These calculated values have been blurred a little, so none is exact.

Approximate r²SCAN puts the solute-vacancy binding energy (positive if they attract) for vacancy-mediated Si diffusion on the Al sublattice in fcc aluminum (#225) at about 0.07 eV.
In the case of the $\mathrm{Ca_{Ga}}$–$\mathrm{C_{O}}$ pair in beta-gallium(III) oxide (#12) (remark: the host may rearrange around C_O–Ca_Ga(+1); the host may rearrange around C_O(+2)), the binding energy (positive if they attract) (C_O(+2) + Ca_Ga(-1) → C_O–Ca_Ga(+1)) from approximate PBE0 is 1.05 eV.
For the $\mathrm{H_{i}}$–$\mathrm{B_{Si}}$ pair in alpha-quartz silicon dioxide, the approximate HSE06 binding energy (positive if they attract) (between neutral defects) is about 5.76 eV.
Q: What is the approximate HSE06 transition level below conduction band (+2/+1) for the $\mathrm{P_{Si}}$–$\mathrm{P_{Ge}}$ pair in zinc blende SiGe (alloy in an ordered configuration) (remark: P_Ge–P_Si(+2) can rearrange into a lower defect; P_Ge–P_Si can rearrange into a lower defect)? A: about 1.15 eV.
The approximate HSE06 number for the transition level below conduction band (-1/-2) of the $\mathrm{Zn_{Si}}$–$\mathrm{Ge_{Si}}$ pair in diamond cubic silicon is 0.14 eV.
Estimated work of separation for P4/mmm FePt(001) on Fm-3m PbS(100) (remark: this method failed a lab check: work of separation) (approximate r²SCAN+rVV10): 2.10 J/m².
The approximate dielectric-dependent hybrid with spin–orbit coupling electron barrier from the first layer into the second for the β-(Al$_x$In$_{1-x}$)$_2$O$_3$ (x = 0.75)–β-(Al$_x$Ga$_{1-x}$)$_2$O$_3$ (x = 0.375) heterointerface on β-Ga$_2$O$_3$(010) is 0.08 eV.
Approximate HSE06 metastable transition level below conduction band (-2/-3) for C on Si's site in beta-Si3N4 (P63/m): 0.55 eV.
The segregation energy per defect for the C-doped Mo Σ13(320) grain boundary (configuration 2, interstitial site 1), according to approximate r²SCAN, is about -2.10 eV.
For vacancy-mediated Zn diffusion on the W sublattice in bcc tungsten (#229), we find the approximate r²SCAN activation energy of diffusion to be 4.97 eV.
Checked the approximate r²SCAN free energy of segregation to grain boundaries for Te in Pd at 700 K and got about -0.72 eV.
We report the approximate r²SCAN (Ansatz, relaxing) segregation energy per defect for a Σ11(113) grain boundary in Cu with B in hole 1 and Si for its tight atom as about -0.7 eV.
The metastable transition level below conduction band (+1/0) that approximate HSE06 assigns to the $\mathrm{N_{O}}$–$\mathrm{Ca_{Al}}$ pair in corundum (aluminum oxide) is 6.72 eV.
System: the AlAs–In$_x$Ga$_{1-x}$P (x = 0.5625) heterointerface on GaAs(110); functional: approximate HSE06 with spin–orbit coupling; hole barrier from the first layer into the second: -0.19 eV.
The approximate HSE06 result for the segregation energy (from the interior of Si) of N in place of Ge or Si at the interface of Si0.75Ge0.25 on Si(110) (1.19×10¹⁴ per cm²) (remark: another sort of site lies lower; the alloy is an ordered stand-in) is -0.17 eV.
With the approximate HSE06 functional, the binding energy (positive if they attract) (Fermi level at the valence band's top) for W on In's site next to Zn on Ga's site in InGaZnO4 (P2/m, an ordered alloy) (remark: W_In(+3) may not be converged) works out to about 0.56 eV.
For the $\mathrm{S_{N}}$–$\mathrm{Fe_{Ga}}$ pair in alpha-gallium(III) nitride, approximate HSE06 gives the transition level below conduction band (+1/0) as about 1.28 eV.
